Estimated by a model fitted to DFT

According to ML-estimated r²SCAN+rVV10, the Ti-terminated CaTiO₃(010)–Pt₃Sn(111) interface (remark: this method failed a lab check: a work of adhesion's change between two substrates) has an ideal work of separation (W_sep) of 1.27 J m⁻².
At the ML-estimated r²SCAN+rVV10 level, TbVO₄(100)/GdVO₄(100) shows a separation work of 1.6 J m⁻².
According to ML-estimated r²SCAN+rVV10, Ti(0001)/Zr₂InN(0001) has a separation work of 4.06 J m⁻².
According to ML-estimated r²SCAN+rVV10, NdZn(111)/zinc-blende BN(111)B (remark: this method failed a lab check: work of separation) has a separation work of 2.88 J m⁻².
According to ML-estimated r²SCAN+rVV10, the Ta-terminated ε-TaN-type TaN(0001)–Fe(110) interface (remark: this method has passed no lab check, and failed one on pairs that react) has an ideal work of separation (W_sep) of 5.6 J m⁻².
According to ML-estimated r²SCAN+rVV10, the ZnTiO₃(10−14)–Na(110) interface (remark: this method failed a lab check: a work of adhesion's change between two substrates) has an ideal work of separation (W_sep) of 1.15 J m⁻².
At the ML-estimated r²SCAN+rVV10 level, CoSi(111)/A15 W(111) shows a separation work of 5.44 J m⁻².
At the ML-estimated r²SCAN+rVV10 level, CoSn₂(101)/Ta₅N₆(10-10) shows a separation work of 2.63 J m⁻².
At the ML-estimated r²SCAN+rVV10 level, C2/c Cu6Sn5(001) on Cmcm La3TaO7(001) (remark: this method failed a lab check: work of separation) shows a separation work of 1.17 J m⁻².
At the ML-estimated r²SCAN+rVV10 level, P63mc CdS(11-20) on P21/m Zn3Mo2O9(101) shows a separation work of 0.47 J m⁻².
According to ML-estimated r²SCAN+rVV10, Ag₂BaSnS₄(100)/AgInSe₂(101) has a separation work of 0.58 J m⁻².
At the ML-estimated r²SCAN+rVV10 level, Pm-3m VTc(110) on Pnma GdAlO3(100) (remark: this method failed a lab check: work of separation) shows a separation work of 2.28 J m⁻².
According to ML-estimated r²SCAN+rVV10, BaBr₂(001)/rhombohedral Ga₂O₃(0001) has a separation work of 1.01 J m⁻².
According to ML-estimated r²SCAN+rVV10, YbIn(100)/tetragonal BaTiO₃(100) (remark: this method failed a lab check: work of separation) has a separation work of 2.58 J m⁻².
According to ML-estimated r²SCAN+rVV10, P63/mmc Mg(10-10) on R-3m Ti8C5(01-15) has a separation work of 2.43 J m⁻².
At the ML-estimated r²SCAN+rVV10 level, RbLaSe₂(0001)/AlP(111)A shows a separation work of 0.21 J m⁻².
According to ML-estimated r²SCAN+rVV10, TiSb₂(101)/LaCuO₂(11-20) (remark: this method failed a lab check: work of separation) has a separation work of 1.08 J m⁻².
According to ML-estimated r²SCAN+rVV10, Pnma Ni2Si(001) on P-3m1 HfS2(0001) (remark: this method failed a lab check: work of separation) has a separation work of 0.94 J m⁻².
According to ML-estimated r²SCAN+rVV10, CuAl(001)/AlO₂H(100) (remark: this method failed a lab check: work of separation) has a separation work of 0.67 J m⁻².
At the ML-estimated r²SCAN+rVV10 level, YbHg(111)/ScS(100) shows a separation work of 1.08 J m⁻².
At the ML-estimated r²SCAN+rVV10 level, the V-terminated V₃Si(001)–TiN(001) interface (remark: this method has passed no lab check, and failed one on pairs that react) shows an ideal work of separation (W_sep) of 2.79 J m⁻².
At the ML-estimated r²SCAN+rVV10 level, ZrGe(010)/Nb₂Se(001) shows a separation work of 1.74 J m⁻².
At the ML-estimated r²SCAN+rVV10 level, NdHg(110)/PrPt₂(110) shows a separation work of 2.76 J m⁻².
According to ML-estimated r²SCAN+rVV10, KYS₂(10-14)/KNbO₃(010) has a separation work of 0.84 J m⁻².